Machine-learning estimates, not calculations

{"compound": "Ga1 N1", "system": "pair made of carbon on the gallium site and an interstitial potassium atom", "method": "ML-HSE", "binding energy (positive if they attract) (Fermi level at the valence band's top) [eV]": 0.13}
{"compound": "zincblende SiC", "system": "pair made of bismuth on the carbon site and an interstitial oxygen atom", "method": "ML-estimated HSE", "binding energy (positive if they attract) (Fermi level at the valence band's top) [eV]": -0.07}
{"compound": "diamond cubic Si", "space_group": "Fd-3m", "system": "interstitial Cu next to interstitial Cu", "method": "surrogate HSE", "binding energy (positive if they attract) (Cu_i(0) + Cu_i(+1) → Cu_i–Cu_i(+1)) [eV]": 0.27}
{"compound": "alpha-Al2O3", "system": "pair made of rhenium on the aluminum site and the oxygen self-interstitial", "method": "surrogate HSE", "binding energy (positive if they attract) (Re_Al(+2) + O_i(0) → Re_Al–O_i(+2)) [eV]": 0.59}
{"compound": "beta-Ga2O3", "space_group": "C2/m", "system": "N on O's site next to Re on Ga's site", "method": "surrogate HSE", "binding energy (positive if they attract) (N_O(0) + Re_Ga(+2) → N_O–Re_Ga(+2)) [eV]": 1.05}
{"compound": "As1 Ga1", "system": "pair made of lithium on the gallium site and an interstitial nitrogen atom", "method": "ML-HSE", "binding energy (positive if they attract) (Li_Ga(-2) + N_i(0) → Li_Ga–N_i(-2)) [eV]": 0.51}
{"compound": "monoclinic HfO2", "system": "pair made of lithium on the hafnium site and a missing oxygen atom", "method": "surrogate HSE", "binding energy (positive if they attract) (Li_Hf(0) + v_O(+2) → Li_Hf–v_O(+2)) [eV]": 1.25}
{"compound": "cubic In2O3", "system": "pair made of calcium on the indium site and gallium on the oxygen site", "method": "ML-HSE", "binding energy (positive if they attract) (Ca_In(-1) + Ga_O(+3) → Ca_In–Ga_O(+2)) [eV]": 1.76}
{"compound": "low quartz (SiO2)", "system": "pair made of phosphorus on the silicon site and selenium on the oxygen site", "method": "surrogate HSE", "binding energy (positive if they attract) (P_Si(-1) + Se_O(0) → P_Si–Se_O(-1)) [eV]": 1.39}
{"compound": "cubic diamond (C)", "system": "pair made of an interstitial beryllium atom and an interstitial nickel atom", "method": "ML-HSE", "binding energy (positive if they attract) (Fermi level at the conduction band's bottom) [eV]": 1.41}
{"compound": "monoclinic ZrO2", "space_group": "No. 14", "system": "pair made of silver on the zirconium site and fluorine on the oxygen site", "method": "ML-predicted HSE", "binding energy (positive if they attract) (Ag_Zr(0) + F_O(+1) → Ag_Zr–F_O(+1)) [eV]": 0.51}